Machine-learning estimates, not calculations

| compound | space group | system | method | result |
|---|---|---|---|---|
| HfSiO4 | I41/amd | Pt(i) [+1], zircon-type | estimated r2SCAN | migration barrier 0.84 eV |
| HfO2 | P21/c | B interstitial, q = -1, monoclinic | surrogate r2SCAN | kinetic barrier to long-range diffusion 1.73 eV |
| TiO2 | I41/amd | Re migration by the interstitial mechanism, anatase, charge +2 | ML-predicted r2SCAN | diffusion barrier 1.84 eV |
| zinc-blende AlAs | - | mobile interstitial Zr, q = +2 | ML-estimated r2SCAN | migration energy 1.83 eV |
| garnet Y3Al5O12 | - | Be_int, q = +2 | ML-r2SCAN | migration barrier 0.89 eV |
| ZrO2 | P21/c | B on interstitial sites with charge -1, monoclinic | ML-estimated r2SCAN | migration enthalpy 1.67 eV |
| InGaAs2 | P-4m2 | I_As + V_As complex in the +1 charge state, ordered zinc-blende | estimated r2SCAN | diffusion barrier 2.62 eV |
| Al2O3 | C2/m | Ru atom at an interstitial site, q = +2, θ-phase | ML-r2SCAN | migration enthalpy 1.35 eV |
| rock-salt TaC | - | Ge_C–V_C complex | estimated r2SCAN | rate-limiting migration barrier 4.23 eV |
| Cu2O | Pn-3m | migration of interstitial cobalt, cuprite, charge +2 | estimated r2SCAN | kinetic barrier to long-range diffusion 0.61 eV |
| SnO | - | +3 state of the interstitial Mn atom, tetragonal | estimated r2SCAN | migration barrier 0.67 eV |
| zinc-blende CdTe | - | 0 state of Ar_int | ML-HSE06 | energy barrier for diffusion (excluding formation) 0.77 eV |
| Ga2O3 | - | interstitial W in charge state +4, β-phase | ML-r2SCAN | rate-limiting migration barrier 1.5 eV |
| rhombohedral lanthanum aluminate | - | vanadium diffusing interstitially, net charge +5 | estimated DFT (r2SCAN) | migration barrier 2.72 eV |
| SiC | - | diffusing Ni interstitials, q = +2, 4H | surrogate r2SCAN | energy barrier for diffusion (excluding formation) 2.26 eV |
| germanium | - | Ga atom at an interstitial site with charge +3 | estimated HSE06 | energy barrier for diffusion (excluding formation) 0.84 eV |
| bixbyite Sc2O3 | - | +1 state of mobile interstitial Sb | ML-estimated r2SCAN | energy barrier for diffusion (excluding formation) 1.38 eV |
| TiSi2 | Fddd | interstitial F, C54 | ML-r2SCAN | activation energy for migration 0.92 eV |
| rutile GeO2 | - | interstitial Fe atom with charge +1 | ML-r2SCAN | migration barrier 0.37 eV |
| Si2N2O | Cmc21 | Sn migration by the interstitial mechanism, orthorhombic, charge 0 | ML-estimated r2SCAN | migration barrier 0.88 eV |
| BN | - | B-site Ge with an adjacent B vacancy carrying total charge -2, zinc-blende | estimated HSE06 | rate-limiting migration barrier 3.78 eV |
| Si | Fd-3m | Cd_i [0], diamond-cubic | surrogate HSE06 | hopping barrier for long-range diffusion 0.83 eV |
| rock-salt MgO | - | diffusing Co interstitials, q = +3 | ML-HSE06 | migration barrier 0.92 eV |
| bixbyite Y2O3 | - | S_O bound to a nearest-neighbour O vacancy in the -2 charge state | ML-r2SCAN | rate-limiting migration barrier 3.13 eV |
| GaSb | - | Ni interstitial [+2], zinc-blende | ML-predicted r2SCAN | diffusion barrier 0.53 eV |
| ZnTe | - | mobile interstitial As [-1], zinc-blende | estimated r2SCAN | long-range migration barrier 0.53 eV |
| YF3 | - | interstitial S atom carrying total charge +2, orthorhombic | estimated r2SCAN | diffusion barrier 1.26 eV |
| Hf0.5Zr0.5O2 in hafnia's polar orthorhombic form, with Hf and Zr in alternate (001) planes | - | Ga interstitial [-1] | estimated HSE06 | migration barrier 1.1 eV |
| SnO2 | P42/mnm | mobile interstitial Mo [+6], rutile | ML-estimated r2SCAN | long-range migration barrier 1.22 eV |
| Mo | Im-3m | Mo-site Ba with an adjacent Mo vacancy, bcc | estimated r2SCAN | diffusion barrier 1.94 eV |
| Si3N4 | P63/m | Pd_int [+2], β-phase | estimated r2SCAN | energy barrier for diffusion (excluding formation) 0.47 eV |
| LiTaO3 | - | Si_i^+2, rhombohedral | ML-r2SCAN | migration barrier 1.52 eV |